These calculated values have been blurred a little, so none is exact

Task: estimate the approximate HSE06 result for a nearest-neighbor pair of a V_O vacancy and substitutional Al on the Zr sublattice in monoclinic ZrO2.
Answer: Fermi-level-dependent binding energy at the conduction band's bottom -0.02 eV

Task: estimate the approximate HSE06 result for a H atom at an interstitial site beside a Si_Y substitution in cubic Y2O3 in Ia-3.
Answer: binding energy of the +2 complex 0.41 eV